These calculated values have been blurred a little, so none is exact

Formula & Symmetry & System & Method & Remark & Result \\
\hline
zinc-blende SiGe & F-43m & interstitial F atom with a single O interstitial as its nearest neighbour, an ordered alloy & approximate HSE06 & F_i(+1) can rearrange into a lower defect; F_i can rearrange into a lower defect & binding energy (positive if they attract) (Fermi level at the valence band's top) 0.76 eV \\
wurtzite AlN & P63mc & substitutional S on the N sublattice paired with a Ti_Al substitution & approximate HSE06 & - & position of the +1/0 level above the VBM 4.11 eV \\
3C-SiC & - & B_C substitutional defect immediately neighbouring a single C vacancy & approximate HSE06 & - & 0/-1 level below the conduction band minimum 0.28 eV \\
zinc-blende BAs & - & Si_B-Si_B pair & approximate HSE06 & - & +1/0 level relative to the VBM 1.1 eV \\